Surrogate-model predictions for known or invented materials (not first-principles results).

[ML-DFT-r2SCAN] SrRu₄Co₆ in P6̄m2, #187: interband imaginary permittivity ε″ at 2 eV = 32.8
[ML-DFT-r2SCAN] TiRhCaSi in F4̄3m, #216: interband imaginary permittivity ε″ at 2 eV = 16.0
[ML-DFT-r2SCAN] LiCa₄CeAlSi₄ in Pmma, #51: interband imaginary permittivity ε″ at 2 eV = 15.3
[ML-DFT-r2SCAN] In₃Al₄ in Immm, #71: interband imaginary permittivity ε″ at 2 eV = 19.1
[ML-DFT-r2SCAN] MoPt₉Al₂ in Pmma, #51: interband imaginary permittivity ε″ at 2 eV = 38.1
[ML-DFT-r2SCAN] Sr₄Ca₂Ni₃As₁₂Pd₉ in P1̄, #2: interband imaginary permittivity ε″ at 2 eV = 11.0
[ML-DFT-r2SCAN] Y₂ZrCu₂Si₃ in P4/mmm, #123: interband imaginary permittivity ε″ at 2 eV = 16.3
[ML-DFT-r2SCAN] AgAu₃Fe in P2₁/m, #11: interband imaginary permittivity ε″ at 2 eV = 13.4
[ML-DFT-r2SCAN] Ac₃Si₄ in Immm, #71: interband imaginary permittivity ε″ at 2 eV = 13.9
[ML-DFT-r2SCAN] Sr₂Zn₃InAl₄ in P4̄m2, #115: interband imaginary permittivity ε″ at 2 eV = 24.8
[ML-r2SCAN+rVV10] Pr4SiSSe2 in I4mm: interband imaginary permittivity ε″ at 2 eV = 6.8
[ML-DFT-r2SCAN] Ba₄NiZn in P4/mmm, #123: interband imaginary permittivity ε″ at 2 eV = 10.5